These calculated values have been blurred a little, so none is exact

| Crystal | Symmetry | System | Functional | Remark | Result |
|---|---|---|---|---|---|
| α-Al2O3 | - | La on Al's site next to Ti on Al's site | approximate HSE06 | - | thermodynamic +3/+2 level above the valence band -0.25 eV |
| wurtzite AlN | - | Li_Al-Li_Al complex | approximate HSE06 | Li_Al–Li_Al can rearrange into a lower defect | -1/-2 charge-state transition energy above the VBM 2.08 eV |
| m-ZrO2 | - | Ca_Zr substitution paired with N substituting for O | approximate HSE06 | Ca_Zr–N_O(-1) has rearranged away from the named sites; the host may rearrange around Ca_Zr–N_O(-1) | -1/-3 ionization level above the VBM 2.43 eV |
| monoclinic HfO2 | - | Cu interstitial with one C atom in place of a host O atom as its nearest neighbour | approximate HSE06 | C_O–Cu_i(+5) may not be converged; the host may rearrange around C_O–Cu_i(+4); a level of C_O–Cu_i may be missing | location of ε(+5/+4) above the valence band edge 2.67 eV |
| α-quartz SiO2 | - | complex of Zr in place of one Si atom and an O atom at an interstitial site | approximate HSE06 | - | -1/-2 level relative to the VBM 4.37 eV |
| bixbyite In2O3 | Ia-3 | 1NN complex of C at a site normally held by O with an empty O lattice site | approximate HSE06 | C_O–v_O(+8) may not be converged; C_O–v_O(+6) may not be converged; the host may rearrange around C_O–v_O(+8) | (+8/+6) level measured from the valence band maximum 0.91 eV |